# Estimates from a network trained on simulations for real and hypothetical materials (not simulated directly)

We ran ML-r²SCAN on Bi₂Ti in No. 149 and found that its modulus of rigidity is 35.9 GPa.
We ran ML-r2SCAN+rVV10 on Pm-3m YPt3(100) on F-43m TiCoSb(100) (remark: this method failed a lab check) and found that its work of separation is 3.69 J m⁻².
We ran ML-r2SCAN with HSE06 band edges on Mg_Cu in CdCu₂GeS₂Te₂ in No. 5 (remark: further charges may be stable) and found that its E(+1/0) - E_VBM is 1.03 eV.
When a-Al₀.₆Zn₀.₄O₁.₃ in contact with 4H-SiC is calculated with ML-r2SCAN with hybrid band edges (remark: a learned potential made the glass; this method failed a lab check), the band offset CBM(Al₀.₆Zn₀.₄O₁.₃) − CBM(4H-SiC) is -0.20 eV.
When the (1-10) surface of C16H20INO2 in P-1 is calculated with ML-r2SCAN+D4, the ionization potential (IP) is 5.17 eV.
We ran ML-r2SCAN+rVV10 on amorphous B40W37Bi23 oxide (remark: a learned potential made the glass) and found that its formation energy per atom is -2.16 eV/atom.
When AuCuMg₂Tb in No. 107 is calculated with ML-r²SCAN, the bulk elastic modulus is 73 GPa.
We ran ML-r²SCAN on cesium metatantalate in No. 12 and found that its modulus of rigidity is 26.0 GPa.
When the junction between Hg₀.₁₈₇₅Zn₀.₇₅Cd₀.₀₆₂₅Te and AlₓGa₁₋ₓSb (x = 0.9375) on GaSb(001) is calculated with ML-HSE06 + spin-orbit coupling (remark: this method failed a lab check), the band offset CBM(Al₀.₉₃₇₅Ga₀.₀₆₂₅Sb) − CBM(Hg₀.₁₈₇₅Zn₀.₇₅Cd₀.₀₆₂₅Te) is 0.29 eV.
When the (001) face of NbRu₃S₁₂Sb₂ in No. 44 is calculated with ML-r²SCAN, the surface formation energy is 0.25 J m⁻².
We ran ML-r²SCAN on a pair of In_C and C_In antisite defects in C₄In in No. 68 (charge: 0) and found that its defect formation energy E_form of a closely spaced antisite pair is 4.85 eV.
When ZnS0.125Se0.875/Zn0.0625Mg0.9375S on In0.235Ga0.765As(001) is calculated with ML-HSE06 + spin-orbit coupling (remark: this method failed a lab check), the band offset CBM(Zn₀.₀₆₂₅Mg₀.₉₃₇₅S) − CBM(ZnS₀.₁₂₅Se₀.₈₇₅) is 0.57 eV.